Machine-learning estimates for materials that may not exist.

Calculations on Ga–Se glass (23 at.% Ga and 77 at.% Se) with ML-r²SCAN+D3 (remark: a learned potential made the glass) yield a predicted gap without tail states of 1.3 eV.

With ML-r²SCAN+D3, we obtain for Ga–As–Te–Se glass (22 at.% Ga, 6 at.% As, 64 at.% Te and 8 at.% Se) (remark: a learned potential made the glass) a predicted gap without tail states of 1.0 eV.

Calculations on As–Se glass (12 at.% As and 88 at.% Se) with ML-hybrid DFT (HSE06) (remark: a learned potential made the glass) yield a predicted gap without tail states of 2.2 eV.

With ML-hybrid DFT (HSE06), we obtain for amorphous Al50Si29Ti11Sc10 oxide (remark: a learned potential made the glass) a predicted gap with tail states of 4.6 eV.

Calculations on amorphous Si73Ti27 oxide with ML-hybrid DFT (HSE06) (remark: a learned potential made the glass) yield a predicted gap with tail states of 4.9 eV.

With ML-r²SCAN+D3, we obtain for Si–Te–Se glass (9 at.% Si, 37 at.% Te and 54 at.% Se) (remark: a learned potential made the glass) a predicted gap without tail states of 1.3 eV.

With ML-r²SCAN+D3, we obtain for Si–Sb–Te glass (26 at.% Si, 5 at.% Sb and 69 at.% Te) (remark: a learned potential made the glass) a predicted gap without tail states of 1.3 eV.

With ML-DFT (r2SCAN), we obtain for amorphous Se91Ta9 oxynitride with 26% N (remark: a learned potential made the glass) a predicted gap with tail states of 2.2 eV.

With ML-r²SCAN+D3, we obtain for Ge–Se glass (13 at.% Ge and 87 at.% Se) (remark: a learned potential made the glass) a predicted gap without tail states of 1.7 eV.

Calculations on Ta0.49Al0.43Y0.08Ox glass with ML-hybrid DFT (HSE06) (remark: a learned potential made the glass) yield a predicted gap with tail states of 4.9 eV.

Calculations on Si–As–S glass (23 at.% Si, 29 at.% As and 48 at.% S) with ML-r²SCAN+D3 (remark: a learned potential made the glass) yield a predicted gap without tail states of 2.3 eV.

Calculations on Si–As–Te–Se glass (25 at.% Si, 35 at.% As, 29 at.% Te and 11 at.% Se) with ML-hybrid DFT (HSE06) (remark: a learned potential made the glass) yield a predicted gap without tail states of 1.8 eV.